A fitted model's guesses for possibly hypothetical materials (not first-principles results):

tetragonal V14MoAu in P4/mmm, tetragonal; ML-DFT-r2SCAN; permittivity at 633 nm (ε1) -3.9
orthorhombic Pb3PuO4Br2 in Amm2, orthorhombic; ML-r2SCAN shifted to the HSE06 gap; birefringence at long wavelengths 0.089
rhombohedral Cu2NiGe2Pd2Rh in R3m, rhombohedral; ML-DFT-r2SCAN; hydrostatic bulk modulus 182 GPa
monoclinic Y8Hf2Ti in C2/m, monoclinic; ML-DFT-r2SCAN; states at the Fermi level 1.04 per eV per atom
tetragonal BaCd2Mg2Se4S in P-4m2, tetragonal; ML-r2SCAN+rVV10; cohesive energy 3.58 eV/atom
Ba4AlCu7Sn4O16 in P3121; ML-DFT-r2SCAN; electron mass (in the ab plane) 0.66 m_e
tetragonal Ge5AuTe4 in I4/mmm, tetragonal; ML-r2SCAN+rVV10; density 7.35 g/cm³
CsBiCl6 in R-3; ML-DFT-r2SCAN; strongest infrared line's intensity 453 km/mol